All results below come from a machine-learned surrogate that estimates what the named method would give; none is a calculation or measurement. Some random noise has been added.

The dopant segregation energy obtained with ML-predicted r2SCAN for interstitial Co at the interface of Ge(111) with an overlayer of W (bcc) (remark: an idealized interface) is -2.5 eV.
We report the ML-predicted r2SCAN segregation energy (minimum dopant energy over interface sites minus its energy within the semiconductor) for Si at a site normally held by Ge at the buried interface of HfGe (FeB type)-covered Ge(110) (remark: an idealized interface) as -0.1 eV.
The interface segregation energy (referenced to the dopant inside the semiconductor, negative if the best interface site attracts it) that ML-predicted r2SCAN assigns to an extra Cr atom between lattice sites at the plane of contact between TiPdGe and SiGe(001) (remark: an idealized interface) is about -2.0 eV.
The entry for Al (fcc) on Ge(001) with Fe at an interstitial site at the interface (remark: an idealized interface) records the ML-predicted r2SCAN bulk-to-interface segregation energy as -4.2 eV.
As for the O_i defect sitting between the Lu5Si3 film and the Si(001) surface (remark: an idealized interface), the segregation energy (energy change on moving the dopant from inside the semiconductor to its most stable interface site) with ML-predicted r2SCAN comes out at about -1.2 eV.
With the ML-predicted r2SCAN functional, the interface segregation energy (lowest-energy interface site minus semiconductor bulk site) for the Al_i defect at the buried interface of WSi2 (MoSi2 type)-covered Si(001) (remark: an idealized interface) works out to -2.6 eV.
